Crystal & Functional & Remark & n-type barrier height [eV] \\
\hline
film of WN on 3C-SiC(001) & ML-r²SCAN with HSE06 band edges & this method failed a lab check & 0.2 \\
Be4B on Si(111) & ML-r²SCAN with HSE06 band edges & this method failed a lab check & 0.4 \\
film of PtBi₂ on Si(001) & ML-r²SCAN with HSE06 band edges & this method failed a lab check & 0.7 \\
CoAl on ZnO(0001) & ML-r²SCAN with HSE06 band edges & this method failed a lab check & -0.8 \\